These calculated values have been blurred a little, so none is exact

approximate HSE06 gives a defect pair of a Ge-site vacancy and B replacing Si in zinc-blende Si0.5Ge0.5 (ordered alloy) (remark: B_Si–v_Ge(0) can rearrange into a lower defect; B_Si–v_Ge(-1) can rearrange into a lower defect) a (0/-1) level relative to the valence band maximum of 0.35 eV.
approximate HSE06 gives a defect pair of a F-site vacancy and Y replacing Ca in cubic CaF2 [Fm-3m] an E_bind (energy released on pairing) for E_F = E_v + E_g/2 of -0.57 eV.
approximate HSE06 predicts that a defect pair of the H interstitial and O replacing N in hexagonal BN has an E_bind (energy released on pairing) for n-type limit, E_F = E_c of 1.11 eV.
approximate HSE06 predicts that a defect pair of the H interstitial and F replacing O in monoclinic ordered Hf0.5Zr0.5O2 [Pc] (ordered alloy) has an E_bind (energy released on pairing) for Fermi level at the host's own trapped hole's level of -0.12 eV.